The numbers that follow are not calculations or measurements: all are machine-learned estimates of what the specified method would give. Some random noise has been added.

The ML-predicted DFT-r2SCAN interface segregation energy for N on the Si sublattice at the interface of RhSi (FeSi type) on Si(001) (remark: an idealized interface) is about -2.2 eV.
Estimated bulk-to-interface segregation energy for P on a host lattice site at an interface site in the amorphous SnO2/Si(001) stack (remark: an idealized interface; a learned potential made the glass) (ML-predicted DFT-r2SCAN): about -0.8 eV.
In the ML-predicted DFT-r2SCAN description of O at an interstitial site placed at the TaRh3-on-Ge(110) interface (remark: an idealized interface), the dopant segregation energy (best interface site relative to the semiconductor interior, negative if the interface is preferred) is about -0.9 eV.
In this work, the interface segregation energy for the Re (hcp)/Si(111) heterointerface hosting O at an interstitial site (remark: an idealized interface) at the ML-predicted DFT-r2SCAN level is 0.07 eV.
ML-predicted DFT-r2SCAN segregation energy (energy change on moving the dopant from inside the semiconductor to its most stable interface site) for Bi on the Ge sublattice located at the Ge(001)/Eu (bcc) boundary (remark: an idealized interface): about -1.29 eV.
Entry for the amorphous Ga2O3/Ge(001) interface with an interstitial Pd atom (remark: an idealized interface; a learned potential made the glass): ML-predicted DFT-r2SCAN interface segregation energy (lowest-energy interface site minus semiconductor bulk site) = -0.4 eV.
In the case of Sb on the Si sublattice sitting between the Ti3Au (relaxed from COD 1510314) film and the Si(001) surface (remark: an idealized interface), the segregation energy per atom (most stable interface position minus a position inside the semiconductor) from ML-predicted DFT-r2SCAN is about -1.2 eV.
Evaluating the best-site segregation energy for interstitial C located at the Si(001)/Ta2AlC boundary (remark: an idealized interface) with ML-predicted DFT-r2SCAN gives -2.8 eV.
Applied to the Se-on-Si substitution at the interface between Lu5Si3 (relaxed from COD 7222809) and Si(001) (remark: an idealized interface), ML-predicted DFT-r2SCAN gives the bulk-to-interface segregation energy as -3.40 eV.
Result for P on a host lattice site sitting between the ScCu (relaxed from COD 1523972) film and the Si(001) surface (remark: an idealized interface), ML-predicted DFT-r2SCAN level, interface segregation energy (lowest-energy interface site minus semiconductor bulk site): -0.8 eV.
In ML-predicted DFT-r2SCAN, the segregation energy per atom (most stable interface position minus a position inside the semiconductor) associated with C substituting for Si in the interfacial region of CuS2 (relaxed from COD 9000742)/Si(001) (remark: an idealized interface) is about -0.6 eV.
Within ML-predicted DFT-r2SCAN, the dopant segregation energy for a substitutional Ge atom where HfRh3 meets Si(111) (remark: an idealized interface) comes to 0.0 eV.
For reference, the ML-predicted DFT-r2SCAN segregation energy (best interface site versus semiconductor bulk, negative values favour pile-up) for N substituting for Si placed at the ScIr-on-Si(111) interface (remark: an idealized interface) is -2.72 eV.
